Surrogate-model predictions

compound; space group; case; theory; result
HfO2; Pca21; Re_Hf substitution next to W on the Hf site; ML-HSE06; energy gain upon Re_Hf(+1) + W_Hf(+2) → Re_Hf–W_Hf(+3) -0.04 eV
4H-SiC; -; In atom occupying a C site beside Al substituting for Si; ML-estimated HSE06; binding energy of the neutral pair 1.81 eV